crystal & theory & remark & ΔE_v (film relative to the substrate) [eV] \\
\hline
NiF2(110) [P4_2/mnm] on top of InSe(0001) [P-6m2] & ML-r²SCAN+rVV10 with HSE06 band edges & - & -3.6 \\
ZrO2(111) [Fm-3m] on top of ScAlN2(110) [Pmc2_1] [wurtzite (10-10)] & ML-r²SCAN+rVV10 with HSE06 band edges & - & -1.5 \\
I-42d CdSnAs2(110) on R-3m Sr3V2O8(0001) & ML-r²SCAN+rVV10 with HSE06 band edges & - & 2.7 \\
BaSnO3(110) [Pm-3m] on top of CaSnO3(100) [Pm-3m], lattice match 3 & ML-r²SCAN+rVV10 with HSE06 band edges & - & -0.3 \\
Bi2O2Se(103) [I4/mmm] on top of Si3Ge(112) [P-4m2] [diamond structure (110)] & ML-r²SCAN+rVV10 with HSE06 band edges & - & -1.1 \\
Ar(110) [Fm-3m] on top of LaTaS4(001) [P2/c] & ML-r²SCAN+rVV10 with HSE06 band edges & - & -4.4 \\
LiCl(100) [Fm-3m] on top of BeTe(110) [F-43m] & ML-r²SCAN+rVV10 with HSE06 band edges & - & -3.3 \\
VFeSb(110) [F-43m] on top of La2TiO5(100) [Pnma], lattice match 2 & ML-r²SCAN+rVV10 with HSE06 band edges & - & 3.3 \\
Na2PtO2(011) [Immm] on top of BeSe(110) [F-43m] & ML-r²SCAN+rVV10 with HSE06 band edges & - & 2.2 \\
GaAs(110) [F-43m] on top of Sb2Te2Se(0001) [R-3m] & ML-r²SCAN+rVV10 with HSE06 band edges & - & -0.2 \\
BaAgP(10-10) [P6_3/mmc] on top of BP(100) [F-43m] & ML-r²SCAN+rVV10 with HSE06 band edges & - & 0.6 \\
I-42d SiO2(101) on Fd-3m La2Zr2O7(110) & ML-r²SCAN+rVV10 with HSE06 band edges & - & -1.9 \\
RbHoO2(0001) [R-3m] on top of InAs(110) [F-43m], lattice match 2 & ML-r²SCAN+rVV10 with HSE06 band edges & 4f levels left out & 0.2 \\
Cmce BaB2Se6(001) on C2/m Al2O3(100) & ML-r²SCAN+rVV10 with HSE06 band edges & - & 1.9 \\
Ga2Se3(010) [Cc] on top of BaTe(100) [Fm-3m], lattice match 2 & ML-r²SCAN+rVV10 with HSE06 band edges & - & -0.2 \\
BeS(110) [F-43m] on top of SrZn2As2(0001) [P-3m1], lattice match 2 & ML-r²SCAN+rVV10 with HSE06 band edges & - & -2.4 \\